Estimated by a model fitted to DFT

| Formula | Method | Remark | Result |
|---|---|---|---|
| BaAg2(011) (Imma)/Nb2B3(010) (Cmcm) stack | ML-r2SCAN+rVV10 | - | work of separation (WoS) 1.88 J m-2 |
| Co2B(110) (I4/mcm)/ZrRh3(110) (Pm-3m) stack | ML-r2SCAN+rVV10 | - | work of separation (WoS) 4.05 J m-2 |
| ScRh3(111) (Pm-3m)/MgB9N(0001) (R-3m) stack | ML-r2SCAN+rVV10 | this method failed a lab check: work of separation | work of separation (WoS) 5.19 J m-2 |
| MnAl(001) (P4/mmm)/Zr3Te(101) (I-4) stack | ML-r2SCAN+rVV10 | - | work of separation (WoS) 3.07 J m-2 |
| Ca(111)/Mo2N(001) (anti-anatase structure) interface | ML-r2SCAN+rVV10 | this method has passed no lab check, and failed one on pairs that react | interfacial cleavage energy 1.83 J m-2 |
| CoPt(101) (P4/mmm)/BeSiN2(100) (Pna21) stack | ML-r2SCAN+rVV10 | this method failed a lab check: work of separation | work of separation (WoS) 2.67 J m-2 |
| HfRu(110) (Pm-3m)/MoTe2(001) (P21/m) stack | ML-r2SCAN+rVV10 | - | work of separation (WoS) 1.8 J m-2 |
| Pd2Si(0001) (P-62m)/AgScO2(0001) (R-3m) stack | ML-r2SCAN+rVV10 | this method failed a lab check: work of separation | work of separation (WoS) 2.01 J m-2 |